Machine-learning estimates, not calculations

monoclinic HfO2, N_O-Be_i pair
functional: surrogate HSE06
binding energy (positive if they attract) (N_O(+4) + Be_i(+2) → N_O–Be_i(+6)): -1.34 eV

4H-SiC in P63mc, S on the Si site next to interstitial H
functional: estimated HSE06
pair binding energy at total charge 0: 1.14 eV

alpha-Al2O3 in R-3c, nearest-neighbour configuration of a single Co interstitial and F occupying one O site
functional: surrogate HSE06
remark: shallow levels aren't counted
ε(+4/+3) above the valence band maximum: 0.56 eV